# Predictions of a model fitted to DFT for known or invented materials (not simulated directly)

Calculations on the YGa2 (0001) (P6/mmm)/CdF2 (111) (Fm-3m) contact with ML-r2SCAN+rVV10 with HSE06 band edges (remark: this method failed a lab check) yield an electron Schottky barrier of 0.0 eV.